Machine-learning estimates, not calculations

formula & method & remark & W$_{sep}$ [J m-2] \\
\hline
Rh (110) grown on GeSe (001) & surrogate r2SCAN+rVV10 & this method failed a lab check: work of separation & 2.63 \\